# A fitted model's guesses for real and hypothetical materials

B2Se2S (space group Imm2, #44)
functional: ML-r²SCAN and r²SCAN+rVV10
high-frequency relative permittivity: 7.18

amorphous Ti68Si29Sc3 oxynitride with 40% N
functional: an ML model of a learned potential
density: 3.97 g/cm³

(001)-oriented La18Bi8B2C3 surface (space group Pmm2, #25)
functional: ML-DFT (r2SCAN)
vacuum work function: 2.52 eV

Ca3GaSi6N11 (space group P21/c, #14)
functional: ML-DFT (r2SCAN)
α_V/3 at 300 K: 4.8 ppm/°C

Cu2SnTeSe2 (space group Cmc21, #36)
functional: ML-HSE06+D3
estimated bandgap: 0.61 eV

Ti4HfPd5 (space group P4/mmm, #123)
functional: ML-DFT (r2SCAN)
shear modulus: 47.2 GPa

NaPdF3 (space group Pnma, #62)
functional: ML-hybrid DFT (HSE06)
estimated bandgap: 3.17 eV

InxGa1−xAs (x = 0.375)/GaAs1−xSbx (x = 0.5), pseudomorphic on InP(001)
functional: ML-HSE06+SOC
remark: this method failed a lab check
CBO (second layer − the first layer): 0.46 eV

Li3IrH6 (space group Im-3m, #229), iridium interstitial
functional: ML-DD-RSH-CAM
remark: further charges may be stable
transition level ε(0/+) measured from the VBM: 4.05 eV

Mg(OH)2 bilayer
functional: ML-r²SCAN+rVV10
remark: this method failed a lab check
W_sep: 0.553 J m-2

C2H6KN4O4P (space group Fdd2, #43)
functional: ML-DFT (r2SCAN)
r2SCAN electronic dielectric constant: 2.48

CuOs on amorphous Al2O3
functional: ML-DFT (r2SCAN)
remark: a learned potential made the glass; this method failed a lab check
gate electrode EWF: 4.21 eV